Machine-learning estimates, not calculations

{"formula": "WC-type ZrTe(11-20)/L12 NbRh3(100)", "xc": "surrogate r2SCAN+rVV10", "ideal work of separation (W_sep) [J/m^2]": 3.1}